1. CsRbTeF6 (P3, no. 143): ML-DFT (r2SCAN) formation energy -2.63 eV/atom